Surrogate-model predictions for possibly hypothetical materials (not simulated directly):

| crystal | space group | theory | result |
|---|---|---|---|
| Zn2Pd4GaSn | R-3m, rhombohedral | ML-r²SCAN | minimum plasma energy ħω_p 6.54 eV |
| KY2In22Pt | P3m1, trigonal | ML-r²SCAN | absorptive part of the interband relative permittivity at 5 eV 2.87 |